NiTe₂/monolayer SnO; ML-r2SCAN+rVV10 with HSE06 band edges (remark: this method failed a lab check); Schottky barrier height for electrons: 2.08 eV
La2Hf2O7 (space group Cmc21), Li on Hf's site, in the growth that favours it most; ML-r2SCAN with HSE06 band edges (remark: further charges may be stable); formation energy with the Fermi level at midgap: 0.27 eV
In₁₆Ge₂₉Se₅₅ glass; ML-r²SCAN (remark: a learned potential made the glass); ε_s: 20.0
BaCaZr2O6 (space group P4/mmm), (100) surface; ML-r²SCAN; surface energy γ: 1.13 J/m2
HoLiO₈W₂ (space group P2/c), temperature: 300; ML-r²SCAN; r2SCAN-BTE orientationally averaged lattice thermal conductivity at 300 K in the isotopically pure limit: 1.78 W/(m K)
Lu₁₀Sc₃Y₂ (space group R-3m); ML-r²SCAN; bulk modulus B_0: 47.4 GPa
B₂Ru₃Yb (20-21) (space group P6/mmm); ML-r²SCAN; WF: 3.94 eV
Os(0001)–AlF₃(10−10) interface; ML-r2SCAN+rVV10 with HSE06 band edges; Schottky barrier height for electrons: 2.99 eV
O₃W (10-1) (space group P2₁/c); ML-r²SCAN; ionization potential (IP): 8.22 eV
(SiO₂)₀.₉₄(HfO₂)₀.₀₆ glass; ML-r2SCAN with HSE06's shift (remark: a learned potential made the glass; this method failed a lab check); estimated optical gap E_opt from Tauc extrapolation: 6.98 eV
W(PO4)F (space group C2/c), at 300 K; ML-r2SCAN+U; κ_lat without phonon-isotope scattering: 3.4 W/(m K)
CuGaS₄Zn₂ (space group I-42m), substitutional Al impurity at the Zn site; ML-DD-RSH-CAM (remark: further charges may be stable); E(0/+) - E_VBM: 3.41 eV
O₄ScV (010) (space group Cmcm), from the bulk band edges; ML-r²SCAN; ionization potential (IP): 8.99 eV
Sb3Se2 (space group R32), (11-23) surface; ML-r²SCAN; E_ad of C using r²SCAN: 4.28 eV
ε-GaSe(0001) on an orthorhombic LaScO₃(100) substrate; ML-r2SCAN+rVV10 (remark: this method failed a lab check); interfacial work of separation: 0.34 J/m2
As₃BiGe₃Sb (space group P-3m1); ML-HSE; estimated VBM–CBM gap: 0.00 eV
amorphous SiO₂/HfO₂ with a mixed-oxide dipole layer (75% Nd, 25% Lu); ML-r²SCAN (remark: a learned potential made the glass; this method failed a lab check; the HfO2 is largely crystalline); ΔV_th: -0.497 V
CuF₇SrZn₂ (31-1) (space group P2/m), from the bulk band edges; ML-HSE; ionization potential (IP): 5.71 eV
38SrO·39SiO₂·23MgO glass; ML-r²SCAN (remark: a learned potential made the glass); estimated bandgap with tail states: 4.17 eV
Ca₅N₆Si₂ (space group C2/c), substitutional P impurity at the Si site, in the growth that favours it most; ML-r2SCAN with HSE06 band edges (remark: further charges may be stable); formation energy with the Fermi level at midgap: 0.21 eV
BaHfRu₂ (001) (space group I4/mmm); an ML model of the study of adsorption in HSE06 (starting from r2SCAN's structures); H adsorption energy (HSE06): -0.53 eV
SmTi2InO6 (space group Pnma); ML-r2SCAN+U+rVV10 (remark: 4f levels left out); estimated VBM–CBM gap: 1.38 eV
NbCo2SbO6 (space group P1); ML-r2SCAN+U (remark: without LO-TO splitting); ω_max(Γ): 760 1/cm
77.3SiO₂·22.7Ga₂O₃ glass; ML-r2SCAN+rVV10 (remark: a learned potential made the glass); Young's modulus: 64 GPa
Al₀.₂₅In₀.₇₅As/Cd₀.₅₆₂₅Zn₀.₄₃₇₅Te heterostructure, strained to CdTe (110); ML-HSE06+SOC (remark: this method failed a lab check); conduction band offset (Zn₀.₄₃₇₅Cd₀.₅₆₂₅Te relative to In₀.₇₅Al₀.₂₅As): 1.15 eV
amorphous Zn87Ni13 oxynitride with 48% N; ML-r2SCAN with HSE06's shift (remark: a learned potential made the glass; this method failed a lab check); estimated optical gap E_opt from Tauc extrapolation: 1.95 eV
Al₈IrZr₂ (space group P4/mmm); ML-r²SCAN; bulk modulus B_0: 120 GPa
GaLaPo₂ (space group Pm); ML-r2SCAN+rVV10; modulus of rigidity (G): 27.3 GPa
Al₂S₄Sn (space group P4/n); ML-HSE; estimated VBM–CBM gap: 2.50 eV
AlFe₃Rh (space group Pm-3m); ML-GGA-PBEsol; room-temperature resistivity: 14.9 μΩ·cm
CoGeLa₂O₆ (space group P-1); ML-HSE; estimated VBM–CBM gap: 4.14 eV
Ga₃Rh (space group P-31m); ML-r2SCAN+rVV10; bulk modulus B_0: 111 GPa